ML estimates for materials that may not exist.

compound  symmetry  system  theory  result
FeRh4Si2  R-3m  (11-20) surface  ML-DFT-r2SCAN  surface energy 2.07 J/m2
Li₂CdSnS₄  C222₁  -  ML-r2SCAN+rVV10  mean electron effective mass 0.36 m_e